Values estimated by a neural network for known or invented materials (not simulated directly)

We ran ML-r²SCAN+rVV10 shifted to the HSE06 gap on BaBiCuSe3 (space group P21/m, #11) and found that its birefringence at 589 nm is 0.26.